# Machine-learning estimates (not calculations)

Crystal & Method & Remark & Estimated Tauc gap [eV] \\
\hline
amorphous Hf40Al32Si28 oxide & ML-r2SCAN with HSE06's shift & a learned potential made the glass; this method failed a lab check & 5.9 \\